Machine-learning estimates, not calculations

estimated HSE06 gives the Ge_Si-Li_i pair in alpha-quartz SiO2 (P3221) a binding energy (Fermi level at the conduction band's bottom) of 2.07 eV. ML-r2SCAN gives Cr_i with charge +3 in SnO (P4/nmm) (tetragonal) a rate-limiting migration barrier of 0.99 eV. estimated r2SCAN gives Bi_Si bound to a nearest-neighbour Si vacancy, q = 0 in Si (Fd-3m) (diamond-cubic) a migration enthalpy of 1.98 eV. surrogate HSE06 predicts that B substituting for Si paired with a La_Si substitution in beta-Si3N4 (P63/m) has a complex binding energy for total charge -1 of 1.11 eV. ML-predicted HSE06 predicts that Lu at a site normally held by Ca in the first coordination shell of the Cl_F substitutional defect in fluorite CaF2 has a binding energy of the pair in charge state +1 of 0.24 eV. surrogate HSE06 gives C on Hf's site next to Si on O's site in polar orthorhombic HfO2 (remark: shallow levels aren't counted) a ε(-2/-4) above the valence band maximum of 4.94 eV. ML-estimated HSE06 predicts that C on O's site next to interstitial Fe in α-Al2O3 has an association energy for C_O(-2) + Fe_i(0) → C_O–Fe_i(-2) of 0.85 eV. surrogate HSE06 predicts that an extra Ni atom between lattice sites and interstitial Fe side by side in 2H-MoS2 has a binding energy (positive if they attract) (Fe_i(+1) + Ni_i(+1) → Fe_i–Ni_i(+2)) of -0.14 eV. estimated HSE06 gives P substituting for O adjacent to Si at a site normally held by Zr in HfZrO4 (Pc) (an ordered alloy) an energy lowering upon pairing, P_O(+3) + Si_Zr(0) → P_O–Si_Zr(+3) of 2.6 eV. ML-HSE06 predicts that an extra, interstitial Be atom beside a Te_O substitution in hafnon, HfSiO4 (remark: shallow levels aren't counted) has a transition level above valence band (0/-2) of 6.45 eV. surrogate HSE06 gives the Mn_Al-Zr_Al complex in wurtzite AlN (P63mc) (remark: shallow levels aren't counted) an energy of the 0/-1 transition above the valence band top of 4.87 eV. ML-HSE06 predicts that N on O's site next to interstitial Be in bixbyite In2O3 (Ia-3) has a E_B (neutral) of 2.2 eV. ML-HSE06 gives silver on the indium site paired with a N_P substitution in zinc-blende InP (F-43m) an energy gain upon Ag_In(-1) + N_P(0) → Ag_In–N_P(-1) of 0.22 eV. ML-HSE06 predicts that the Al_Sc-Se_O complex in bixbyite Sc2O3 has a binding energy (positive if they attract) (Al_Sc(0) + Se_O(+4) → Al_Sc–Se_O(+4)) of 1.62 eV. estimated HSE06 gives aluminum substituting for silicon paired with chlorine on the carbon site in 3C-SiC (remark: shallow levels aren't counted) a transition level above valence band (+2/+1) of 1.84 eV. ML-predicted HSE06 gives the 1NN complex of Zr occupying one Mg site with Hf occupying one Mg site in MgO (Fm-3m) a binding energy (positive if they attract) (between neutral defects) of 0.82 eV.